Rough figures, taken from calculations and perturbed at random

α-Al2O3, F–Zn complex (F_O–Zn_Al) by approximate HSE06 → (+/0) level relative to the valence band maximum 0.87 eV